Machine-learning estimates, not calculations

- film of cubic ZrB$_{12}$ (100) on tetragonal Ta$_2$Se (001): estimated r2SCAN+rVV10 interface separation energy 0.64 J/m²
- film of fcc Cu (100) on orthorhombic Cu$_3$Ge (001): estimated r2SCAN+rVV10 interface separation energy 2.94 J/m²
- film of cubic Laves phase NdPt$_2$ (110) on cubic SrHg (110): estimated r2SCAN+rVV10 interface separation energy 2.27 J/m²
- film of orthorhombic LiB$_3$O$_5$ (100) on cubic CdTe (110): estimated r2SCAN+rVV10 interface separation energy 0.4 J/m²